# Values estimated by a neural network

When CsCl-type EuSe is calculated with ML-r2SCAN, the vibrational Helmholtz free energy at 600 K is -237 meV per atom. We ran ML-r2SCAN on hexagonal Ca5Sr (space group P6/mmm) and found that its daylight transmittance of a 10 nm film is 65.0 %.